ML-DFT-r2SCAN predicts that Ti and Nb on each other's sites in Ti7NbN8 in Fm-3m (charge: 0) has a swap energy ΔE_swap for two nearby atoms of -0.2 eV.